Neural-network predictions for real and hypothetical materials.

C₆H₈Li₂S₈ (P2₁/c) by ML-r2SCAN+rVV10 → predicted band gap 2.4 eV